Surrogate-model predictions

According to ML-predicted r2SCAN+rVV10, I4/mmm Ba2SnO4(001) on Pnma CuSbS2(001) has a work of separation (WoS) of 0.5 J m⁻².
According to ML-predicted r2SCAN+rVV10, In4Te3(010) with an Ag2GeO3(011) overlayer has a work of separation (WoS) of 1.07 J m⁻².
At the ML-predicted r2SCAN+rVV10 level, Ti2AlN(0001) with a W2C(010) overlayer shows a work of separation (WoS) of 5.37 J m⁻².
According to ML-predicted r2SCAN+rVV10, Mg4Nb2O9(0001) with a Cu(111) overlayer (remark: this method failed a lab check: work of separation) has a work of separation (WoS) of 0.74 J m⁻².
At the ML-predicted r2SCAN+rVV10 level, K3As(0001) with a MgO(100) overlayer shows a work of separation (WoS) of 0.25 J m⁻².
According to ML-predicted r2SCAN+rVV10, C2/m AlNbO4(001) on P63mc ZnS(10-10) [4H polytype] has a work of separation (WoS) of 0.6 J m⁻².
At the ML-predicted r2SCAN+rVV10 level, K2Pt(111) with a PdCu3(110) overlayer (remark: this method failed a lab check: work of separation) shows a work of separation (WoS) of 1.5 J m⁻².
At the ML-predicted r2SCAN+rVV10 level, Cmcm ZrSi2(010) on R-3c PrAlO3(01-12) (remark: this method failed a lab check: work of separation) shows a work of separation (WoS) of 2 J m⁻².
At the ML-predicted r2SCAN+rVV10 level, Sr(111) in contact with rock salt-structured KCl(001) (remark: this method failed a lab check: a work of adhesion's change between two substrates) shows an interfacial cleavage energy of 0.21 J m⁻².
According to ML-predicted r2SCAN+rVV10, I4/m Ga2Te5(100) on R-3m RbSmS2(0001) has a work of separation (WoS) of 0.31 J m⁻².
According to ML-predicted r2SCAN+rVV10, Au(001) in contact with thortveitite-structured Y2Si2O7(110) (remark: this method failed a lab check: a work of adhesion's change between two substrates) has an interfacial cleavage energy of 0.73 J m⁻².
At the ML-predicted r2SCAN+rVV10 level, Ni2Si(101) with a Rh(110) overlayer shows a work of separation (WoS) of 4.57 J m⁻².
According to ML-predicted r2SCAN+rVV10, Bi2Se3(0001) with a BeS(111)A overlayer has a work of separation (WoS) of 0.28 J m⁻².
According to ML-predicted r2SCAN+rVV10, Pd(100) with an Ag(111) overlayer has a work of separation (WoS) of 2.96 J m⁻².
According to ML-predicted r2SCAN+rVV10, YPt3(100) with an Ag(100) overlayer has a work of separation (WoS) of 3.55 J m⁻².
At the ML-predicted r2SCAN+rVV10 level, Pm-3m Ti3AlC(110) on Pbcn Mo2C(010) shows a work of separation (WoS) of 4.91 J m⁻².